Estimated by a model fitted to DFT

formula	space group	system	functional	result
alpha-quartz SiO2	P3221	Sn on Si's site next to a vacancy of O	estimated DFT-HSE06	binding energy Eb (positive means attraction) for Sn_Si^{-} + V_O^{0} ⇌ (Sn_Si-V_O)^{-} 1.89 eV
monoclinic HfO2	-	Lu_Hf-V_Hf pair	ML-predicted DFT-HSE06	binding energy Eb (positive means attraction) for Lu_Hf^{-} + V_Hf^{+} ⇌ (Lu_Hf-V_Hf)^{0} 0.6 eV
ZnGaInO4	P2/m, No. 10	Al_Ga-Ge_Ga pair, ordered alloy	surrogate DFT-HSE06	binding energy Eb (positive means attraction) for neutral defects 0 eV
hexagonal La2O3	-	Sc_La-N_i pair	estimated DFT-HSE06	binding energy Eb (positive means attraction) for Sc_La^{0} + N_i^{-} ⇌ (Sc_La-N_i)^{-} 0.41 eV
monoclinic ZrO2	-	Ba_Zr-Ga_Zr pair	estimated DFT-HSE06	binding energy Eb (positive means attraction) for Ba_Zr^{2-} + Ga_Zr^{-} ⇌ (Ba_Zr-Ga_Zr)^{3-} 0.41 eV
zinc-blende GaAs	F-43m	O on As's site next to interstitial O	ML-predicted DFT-HSE06	binding energy Eb (positive means attraction) for EF at the VBM 0.86 eV
θ-Al2O3	C2/m, No. 12	Si_Al-Si_Al pair	ML-DFT-HSE06	binding energy Eb (positive means attraction) for neutral defects 1.06 eV
diamond cubic Si	-	Ag at a substitutional site neighboring vanadium in an interstitial position	ML-predicted DFT-HSE06	binding energy Eb (positive means attraction) for Ag_Si^{0} + vanadium_i^{2+} ⇌ (Ag_Si-vanadium_i)^{2+} 1.06 eV
beta-Ga2O3	C2/m	Y on Ga's site next to interstitial H	estimated DFT-HSE06	binding energy Eb (positive means attraction) for EF at the CBM 0.13 eV
zinc-blende Si0.5Ge0.5	-	As_Ge-Cu_Si pair, ordered alloy	ML-predicted DFT-HSE06	binding energy Eb (positive means attraction) for As_Ge^{+} + Cu_Si^{3-} ⇌ (As_Ge-Cu_Si)^{2-} 1.38 eV
zinc-blende BN	-	Ba_B-S_N pair	surrogate DFT-HSE06	binding energy Eb (positive means attraction) for EF at midgap 0.89 eV
hexagonal GeO2	-	Br_O-S_O pair	ML-estimated DFT-HSE06	binding energy Eb (positive means attraction) for Br_O^{+} + S_O^{0} ⇌ (Br_O-S_O)^{+} 0.24 eV
4H-SiC	-	In_Si-O_i pair	ML-estimated DFT-HSE06	binding energy Eb (positive means attraction) for In_Si^{0} + O_i^{+} ⇌ (In_Si-O_i)^{+} 0.91 eV
ordered Hf0.5Zr0.5O2	Pc, No. 7	Se_O-Li_i pair, ordered alloy	surrogate DFT-HSE06	binding energy Eb (positive means attraction) for neutral defects 0.24 eV
wurtzite AlN	P63mc	Cl on N's site next to Hf on Al's site	ML-predicted DFT-HSE06	binding energy Eb (positive means attraction) for neutral defects 1.22 eV
zinc-blende ZnTe	-	Al_Zn-Ti_Zn pair	ML-estimated DFT-HSE06	binding energy Eb (positive means attraction) for Al_Zn^{+} + Ti_Zn^{2+} ⇌ (Al_Zn-Ti_Zn)^{3+} -0.54 eV
bixbyite In2O3	-	Cl_O-Mn_In pair	ML-estimated DFT-HSE06	binding energy Eb (positive means attraction) for Cl_O^{+} + Mn_In^{0} ⇌ (Cl_O-Mn_In)^{+} 0.23 eV
wurtzite GaN	-	Cu_Ga-Fe_i pair	ML-estimated DFT-HSE06	binding energy Eb (positive means attraction) for Cu_Ga^{0} + Fe_i^{2+} ⇌ (Cu_Ga-Fe_i)^{2+} 2.02 eV
zircon-type ZrSiO4	-	Al_Zr-Li_Zr pair	ML-DFT-HSE06	binding energy Eb (positive means attraction) for Al_Zr^{-} + Li_Zr^{-} ⇌ (Al_Zr-Li_Zr)^{2-} 0.43 eV
rock-salt MgO	-	Hf_Mg-Zn_Mg pair	estimated DFT-HSE06	binding energy Eb (positive means attraction) for Hf_Mg^{2+} + Zn_Mg^{0} ⇌ (Hf_Mg-Zn_Mg)^{2+} 0.2 eV
diamond (C)	-	Ni_C-K_i pair	ML-predicted DFT-HSE06	binding energy Eb (positive means attraction) for neutral defects 4.64 eV
rutile (TiO2)	-	C_Ti-F_i pair	ML-predicted DFT-HSE06	binding energy Eb (positive means attraction) for EF at midgap 0.56 eV
rhombohedral perovskite AlLaO3	-	Ti_La-N_i pair	ML-predicted DFT-HSE06	binding energy Eb (positive means attraction) for Ti_La^{+} + N_i^{-} ⇌ (Ti_La-N_i)^{0} 1.4 eV
C-type Sc2O3	-	Fe_Sc-N_O pair	ML-estimated DFT-HSE06	binding energy Eb (positive means attraction) for Fe_Sc^{0} + N_O^{3+} ⇌ (Fe_Sc-N_O)^{3+} 1.46 eV
cubic Y2O3	-	Cl_O-Hf_Y pair	estimated DFT-HSE06	binding energy Eb (positive means attraction) for neutral defects 0.74 eV